ML-r2SCAN with HSE06's shift gives amorphous Si₀.₄₃La₀.₂₈Ge₀.₂₉O₁.₈₆ (remark: a learned potential made the glass; this method failed a lab check) a predicted Tauc optical gap of 5.88 eV.

ML-r2SCAN with HSE06's shift predicts that amorphous Sn₀.₄₁Ga₀.₃₈Si₀.₂₁O₁.₈₁ (remark: a learned potential made the glass; this method failed a lab check) has a predicted Tauc optical gap of 3.04 eV.

ML-r2SCAN with HSE06's shift gives amorphous Zr₀.₆₉Al₀.₃₁O₁.₈₄₅ (remark: a learned potential made the glass; this method failed a lab check) a predicted Tauc optical gap of 5.24 eV.

ML-r2SCAN with HSE06's shift gives amorphous P₀.₆₃Si₀.₁₉Ta₀.₁₈O₂.₄₀₅ (remark: a learned potential made the glass; this method failed a lab check) a predicted Tauc optical gap of 5.15 eV.

ML-r2SCAN with HSE06's shift gives amorphous Ag₀.₁₅Hf₀.₁₂S₀.₇₃ (remark: a learned potential made the glass; this method failed a lab check) a predicted Tauc optical gap of 1.54 eV.

ML-r2SCAN with HSE06's shift gives amorphous Si₀.₇Ca₀.₁₄B₀.₁₃Zr₀.₀₃Ox (remark: a learned potential made the glass; this method failed a lab check) a predicted Tauc optical gap of 6.31 eV.

ML-r2SCAN with HSE06's shift gives amorphous Ti₀.₆₂Zr₀.₂₈Bi₀.₁O₁.₉₅ (remark: a learned potential made the glass; this method failed a lab check) a predicted Tauc optical gap of 3.96 eV.

ML-r2SCAN with HSE06's shift gives amorphous Zr₀.₈₇Sc₀.₁₃O₁.₉₄ (remark: a learned potential made the glass; this method failed a lab check) a predicted Tauc optical gap of 5.10 eV.

ML-r2SCAN with HSE06's shift gives amorphous Hf₀.₃₆Lu₀.₃₃Al₀.₃₁O₁.₆₈ (remark: a learned potential made the glass; this method failed a lab check) a predicted Tauc optical gap of 5.63 eV.

ML-r2SCAN with HSE06's shift gives amorphous Sb₀.₃₄Se₀.₄₂S₀.₂₄ (remark: a learned potential made the glass; this method failed a lab check) a predicted Tauc optical gap of 1.37 eV.

ML-r2SCAN with HSE06's shift predicts that amorphous Zr64Te21Ti15 oxide (remark: a learned potential made the glass; this method failed a lab check) has a predicted Tauc optical gap of 4.07 eV.

ML-r2SCAN with HSE06's shift gives amorphous Sn87Zr13 oxynitride with 19% N (remark: a learned potential made the glass; this method failed a lab check) a predicted Tauc optical gap of 2.38 eV.